* a-Na$_{0.55}$Mg$_{0.45}$O$_{0.29}$N$_{0.29}$: ML-r2SCAN+rVV10 (remark: a learned potential made the glass) mean coordination of the cations 4.6
* Sc6RuAl2 in P-62m: ML-DFT-r2SCAN largest spin moment within a sphere 0.2 μB